| compound | symmetry | system | method | remark | result |
|---|---|---|---|---|---|
| trigonal Ba<sub>3</sub>Mg<sub>2</sub>Cu<sub>2</sub>P<sub>4</sub> | P-3m1, trigonal | - | ML-r2SCAN+rVV10 | - | bulk modulus 60 GPa |
| Al<sub>0.375</sub>In<sub>0.625</sub>P–In<sub>0.1875</sub>Al<sub>0.75</sub>Ga<sub>0.0625</sub>P heterointerface on a (001) AlAs<sub>0.6875</sub>P<sub>0.3125</sub> substrate | - | - | ML-HSE06 with spin–orbit coupling | this method failed a lab check | hole barrier from the first layer into the second 0.26 eV |
| RbTa2O5F | I-4m2 | (001) surface, from the bulk band edges | ML-HSE06 | - | ionization energy 6.81 eV |
| AgZnIrF6 | P-31c | Zn on Ag's site | ML-HSE06 | further charges may be stable | transition level above valence band (0/-1) 3.22 eV |
| WGe | P42/mnm | neutral Ge vacancy, Ge-rich | ML-r2SCAN | - | formation energy 1.56 eV |
| cubic AlSb (110)/tetragonal AlInP<sub>2</sub> (100) [zincblende (110)] | - | - | ML-r2SCAN+rVV10 with HSE06 band edges | - | valence offset (film less substrate) 0.65 eV |
| tetragonal CsAuSe<sub>2</sub> | P4/mbm, tetragonal | - | ML-HSE06 | - | estimated band gap 1.72 eV |
| cubic sodium fluoride (NaF) | Fm-3m, cubic | (210)-oriented surface, from the bulk band edges | ML-HSE06 | - | ionization energy 8.47 eV |
| cubic CsPbBr<sub>3</sub> (100)/tetragonal Ag<sub>2</sub>ZnSnS<sub>4</sub> (001) | - | - | ML-r2SCAN+rVV10 with HSE06 band edges | - | valence offset (film less substrate) 0.64 eV |
| Sc2Fe8PdW | R-3m | - | ML-r2SCAN | - | plasma frequency 2.66 eV |
| hexagonal BN (0001)/cubic MgIn<sub>2</sub>S<sub>4</sub> (100) | - | - | ML-r2SCAN+rVV10 with HSE06 band edges | - | valence offset (film less substrate) 0.85 eV |
| GaAs–In<sub>0.0625</sub>Al<sub>0.4375</sub>Ga<sub>0.5</sub>As<sub>0.8125</sub>P<sub>0.1875</sub> heterointerface on a (110) GaAs substrate | - | - | ML-HSE06 with spin–orbit coupling | this method failed a lab check | electron barrier from the first layer into the second 0.32 eV |
| CuAu(101) on Sr2TiO4(001) (K2NiF4 structure) | - | - | ML-r2SCAN+rVV10 with HSE06 band edges | - | electron barrier 1.23 eV |
| NiZn–AlGaAs<sub>2</sub> (110) interface | - | - | ML-r2SCAN | - | interface energy 0.98 J/m² |
| Ni<sub>2</sub>SbTe<sub>2</sub> homobilayer | - | - | ML-r2SCAN+rVV10 | this method failed a lab check | work of separation 0.423 J/m² |
| HfTiO4 | I41/a | interstitial H | ML-DD-RSH-CAM | further charges may be stable | transition level above valence band (0/-1) 5.06 eV |